Estimated by a model fitted to DFT

[ML-estimated HSE06] wurtzite AlN, Hf in place of one Al atom next to a Nb atom occupying an Al site (remark: shallow levels aren't counted): transition level above valence band (0/-1) = 4.91 eV
[ML-predicted HSE06] Hf0.5Zr0.5O2 in hafnia's polar orthorhombic form, with Hf and Zr in alternate (001) planes, hafnium vacancy beside beryllium substituting for hafnium (remark: shallow levels aren't counted): thermodynamic charge transition level (-3/-4) from the valence band = 2.06 eV
[ML-predicted HSE06] silicon, N_i defect with Zn at a site normally held by Si as its nearest neighbour (remark: shallow levels aren't counted): thermodynamic +1/0 level above the valence band = 0.28 eV